Surrogate-model predictions for possibly hypothetical materials (not calculations):

Calculations on TiNb3Ge2O12 (P4mm) with ML-r2SCAN+U and HSE06 yield a highest infrared-active longitudinal optical mode frequency of 859 cm⁻¹.

Calculations on SrZnOTe (P6_3mc, #186) with ML-r²SCAN yield a highest infrared-active longitudinal optical mode frequency of 576 cm⁻¹.

Calculations on Cs3Mg6Sb2As3 (R-3, #148) with ML-r2SCAN and r2SCAN+rVV10 yield a highest infrared-active longitudinal optical mode frequency of 311 cm⁻¹.

With ML-r2SCAN and r2SCAN+rVV10, we obtain for Rb2Ba3Li2Sc2S10 (C2/m, #12) a highest infrared-active longitudinal optical mode frequency of 489 cm⁻¹.

With ML-r²SCAN, we obtain for ScBS3 (Cc, #9) a highest infrared-active longitudinal optical mode frequency of 893 cm⁻¹.

With ML-r²SCAN, we obtain for BaW2Se2O13 (P21/c) a highest infrared-active longitudinal optical mode frequency of 1008 cm⁻¹.

With ML-r2SCAN+rVV10 and HSE06, we obtain for KC6O3NH2Cl2 (P-1, #2) a highest infrared-active longitudinal optical mode frequency of 3071 cm⁻¹.

Calculations on GeBO4 (Cm, #8) with ML-r²SCAN yield a highest infrared-active longitudinal optical mode frequency of 1348 cm⁻¹.

With ML-r2SCAN and r2SCAN+rVV10, we obtain for MgHg2Zn2Se5 (C2221) a highest infrared-active longitudinal optical mode frequency of 320 cm⁻¹.

Calculations on CdGa4P4Se (R3m, #160) with ML-r²SCAN yield a highest infrared-active longitudinal optical mode frequency of 391 cm⁻¹.

Calculations on C18H18N4O10S2 (P-1) with ML-r2SCAN+rVV10 and r2SCAN yield a highest infrared-active longitudinal optical mode frequency of 3372 cm⁻¹.

With ML-r²SCAN, we obtain for Ca2Ge2As2O (P6_3/mmc, #194) a highest infrared-active longitudinal optical mode frequency of 594 cm⁻¹.

With ML-r²SCAN, we obtain for Ba2Zn2Sb2O (P2_1, #4) a highest infrared-active longitudinal optical mode frequency of 470 cm⁻¹.

With ML-r2SCAN+rVV10 and r2SCAN, we obtain for K13Te4AsS16 (R-3, #148) a highest infrared-active longitudinal optical mode frequency of 357 cm⁻¹.

Calculations on Mg8BeN6 (P6_3/mcm, #193) with ML-r²SCAN yield a highest infrared-active longitudinal optical mode frequency of 901 cm⁻¹.

Calculations on SrVO3Cl (Pnma, #62) with ML-r2SCAN+rVV10 and r2SCAN yield a highest infrared-active longitudinal optical mode frequency of 1042 cm⁻¹.